Estimates from a network trained on simulations (not calculations):

La(001)/MnP-type NiGe(011) interface by ML-r²SCAN+rVV10 (remark: this method failed a lab check) -> interfacial cleavage energy 2.88 J m-2
Fe(110)/Hf-terminated orthorhombic perovskite-type SrHfO₃(010) interface by ML-r²SCAN+rVV10 (remark: this method failed a lab check) -> interfacial cleavage energy 1.66 J m-2
Pt₃Sn(111)/Zr-terminated orthorhombic perovskite-type SrZrO₃(101) interface by ML-r²SCAN+rVV10 (remark: this method failed a lab check) -> interfacial cleavage energy 1.31 J m-2
Pt(001)/rock salt-type KBr(001) interface by ML-r²SCAN+rVV10 (remark: this method failed a lab check) -> interfacial cleavage energy 0.63 J m-2
Sr(111)/antifluorite-type Na₂O(110) interface by ML-r²SCAN+rVV10 (remark: this method failed a lab check) -> interfacial cleavage energy 0.91 J m-2
CuAu(101)/rock salt-type NaF(110) interface by ML-r²SCAN+rVV10 (remark: this method failed a lab check) -> interfacial cleavage energy 0.55 J m-2
Pt(111)/TiO₂(001) (anatase type) interface by ML-r²SCAN+rVV10 (remark: this method failed a lab check) -> interfacial cleavage energy 1.19 J m-2
Sn(100) on Mo2N(100) (anti-anatase structure) by ML-r²SCAN+rVV10 (remark: this method failed a lab check) -> interfacial cleavage energy 2.14 J m-2
Al(001) on Nb2C(01−12) (anti-CdI2 structure) by ML-r²SCAN+rVV10 (remark: this method failed a lab check) -> interfacial cleavage energy 3.35 J m-2
Sn(100) on ScN(001) (rock salt structure) by ML-r²SCAN+rVV10 (remark: this method failed a lab check) -> interfacial cleavage energy 0.85 J m-2
Na(110)/Hf-terminated orthorhombic perovskite-type SrHfO₃(010) interface by ML-r²SCAN+rVV10 (remark: this method failed a lab check) -> interfacial cleavage energy 0.81 J m-2
Zn(0001)/zabuyelite-type Li₂CO₃(001) interface by ML-r²SCAN+rVV10 (remark: this method failed a lab check) -> interfacial cleavage energy 0.34 J m-2
In(101)/rock salt-type BaO(001) interface by ML-r²SCAN+rVV10 (remark: this method failed a lab check) -> interfacial cleavage energy 0.73 J m-2
Zn(0001)/M′-fergusonite-type YTaO₄(010) interface by ML-r²SCAN+rVV10 (remark: this method failed a lab check) -> interfacial cleavage energy 0.42 J m-2
Fe(110)/molybdenum disilicide-type WSi₂(110) interface by ML-r²SCAN+rVV10 (remark: this method failed a lab check) -> interfacial cleavage energy 4.59 J m-2
Au(111)/rhombohedral perovskite-type LaAlO₃(10−10) interface by ML-r²SCAN+rVV10 (remark: this method failed a lab check) -> interfacial cleavage energy 0.73 J m-2